Estimated by a model fitted to DFT

- monoclinic HfO2 [P21/c], Y on Hf's site next to interstitial O: ML-estimated DFT-HSE06 (remark: shallow levels aren't counted) transition level ε(2+/+) measured from the VBM 0.24 eV